Neural-network predictions for possibly hypothetical materials (not calculations).

Formula; Space group; Functional; Maximum on-site magnetic moment [μB]
Li3TiCu14Au; R3, #146; ML-r2SCAN meta-GGA; 0.49